Q: What does ML-r²SCAN give for melt-quenched amorphous Si37.4Ge2.8O18.5N41.3 (remark: a learned potential made the glass)?
A: The DC dielectric constant is 7.40.